Estimates, from a fitted model

Columns: ML-estimated work function [eV]; ML-estimated melting point [K]; ML-estimated shear modulus [GPa]; ML-estimated volume per atom V₀ [Å^3]
CsTeCl3 4.82 632 7.0 33.8
Hf3Na6Te3SnC8 3.58 1295 24.7 19.14
Fe3B4Mo 4.76 2031 158 8.71
Be0.2Zn0.8O 4.84 1989 56 10.84
HfS1.32Te0.68 5.07 1743 23.2 25.3
TlBi0.56Cr0.44Te2 4.61 938 17.2 31.2
HgGe2Se2S 5.27 771 13.8 24.7
tetragonal ordered Mg0.5Hg0.5Se2C2N2 (I-4, #82) 5.25 521 6.8 21.8
ScInTeS2 5.04 1354 19.7 26.0
PtPd3 5.39 1814 56 14.79
GeGd2O4 4.28 1832 46.2 15.16
Cd0.919Ga0.0122Al0.0368Se 4.94 1402 15.5 27.6
Se5Sn2 5.06 837 14.8 26.7
LaP6 3.99 1183 27.5 21.0
rhombohedral LuSNO (R3m, #160) 4.11 1381 38.1 15.62
AlIn0.4Ga0.6N2 4.89 2094 102 11.63
GeB2 5.16 1557 122 11.03
SrFe6 3.14 1443 48.0 15.04
VSi1.96As0.04 4.65 1917 147 12.88
Fe0.92Ti0.08 4.46 1595 79 12.19
TlBi0.1Sb0.9Te2 4.75 840 18.7 32.8
Zr3Ca3AgF20 5.12 1151 22.7 15.75
Te4Rh3 4.93 1305 37.2 21.6